# ML estimates for possibly hypothetical materials (not first-principles results)

With ML-r2SCAN+rVV10 shifted to the HSE06 gap, we obtain for monoclinic Cs$_3$YBi$_2$S$_6$ (#12) a Δn at 589 nm of 0.233.
Calculations on monoclinic CsRb$_2$YF$_6$ (#12) with ML-r2SCAN shifted to the HSE06 gap yield a Δn at 589 nm of 0.0039.